Predictions of a model fitted to DFT for possibly hypothetical materials (not simulated directly).

Within ML-r²SCAN, HfMo2 on SiGe(110) is found to have an interfacial energy of 0.30 J m⁻². a film of Nb$_{4}$N$_{5}$ on 4H-SiC (0001) was studied in ML-r²SCAN, where its interfacial energy equals 0.65 J m⁻². Within ML-r²SCAN, a film of ScRh$_{3}$ on BeTe (110) is found to have an interfacial energy of -0.01 J m⁻². TaCr2 on InAlP2(001) was studied in ML-r²SCAN, where its interfacial energy equals 0.61 J m⁻². a film of Pt$_{2}$Si on InAlP$_{2}$ (001) was studied in ML-r²SCAN, where its interfacial energy equals 0.71 J m⁻². a film of Mo$_{3}$S$_{4}$ on GaSb (001) was studied in ML-r²SCAN, where its interfacial energy equals 0.50 J m⁻². Within ML-r²SCAN, a film of MgEr on AlP (001) is found to have an interfacial energy of -0.82 J m⁻². Zr5Ge3 on AlGaSb2(110) was studied in ML-r²SCAN, where its interfacial energy equals 0.66 J m⁻². a film of TiCu$_{2}$Al on 6H-SiC (0001) was studied in ML-r²SCAN, where its interfacial energy equals 1.97 J m⁻². Within ML-r²SCAN, NiB on InAs(001) is found to have an interfacial energy of 0.98 J m⁻². Within ML-r²SCAN, a film of FeSn on GaSb (001) is found to have an interfacial energy of 1.30 J m⁻². Within ML-r²SCAN, LaCu2 on ZnO(0001) is found to have an interfacial energy of -3.82 J m⁻². a film of Pd$_{3}$Pb on diamond (111) was studied in ML-r²SCAN, where its interfacial energy equals 4.10 J m⁻². Within ML-r²SCAN, LaSi on 4H-SiC(000-1) is found to have an interfacial energy of 1.77 J m⁻². Within ML-r²SCAN, Ni2In3 on GaSb(001) is found to have an interfacial energy of 0.77 J m⁻². Within ML-r²SCAN, a film of TiPt$_{3}$ on InAlAs$_{2}$ (110) is found to have an interfacial energy of 0.63 J m⁻².